At the ML-r²SCAN level, the (001) face of tetragonal F₅KOTe (P4/nmm) shows a surface energy σ of 0.12 J/m².
At the ML-r²SCAN level, the (001) face of tetragonal Al₅Ga₈Zn (P4̄) shows a surface energy σ of 0.71 J/m².
At the ML-r²SCAN level, the (111) face of cubic InOU₃ (Pm3̄m) shows a surface energy σ of 1.24 J/m².
According to ML-r2SCAN+rVV10, the (101) surface of La3SbP (Pnma) has a surface energy σ of 0.94 J/m².